Surrogate-model predictions

1. ZrO₂ (P4₂/nmc, no. 137), migration of the Au interstitial, tetragonal, charge state +3: ML-estimated r²SCAN migration barrier 2.16 eV
2. Sc₂O₃ (Ia3̄, no. 206), migration of the S interstitial, bixbyite, charge state -2: estimated r²SCAN migration barrier 1.85 eV
3. InP (F-43m), He migration by the interstitial mechanism, zinc-blende, charge 0: estimated HSE migration barrier 0.81 eV
4. NiSi (Pnma, no. 62), vacancy-assisted diffusion of substitutional Fe on Si sites, orthorhombic: estimated r²SCAN migration barrier 1.79 eV